crystal, space group, functional, ρ(300 K) [uOhm cm]
Ag₈Zn₈Zr₆Ge₅, "Cmc2₁, #36", ML-r2SCAN, 65
Sn₄Y₃Hf₆C₆, "P3̄m1, #164", ML-PBEsol, 18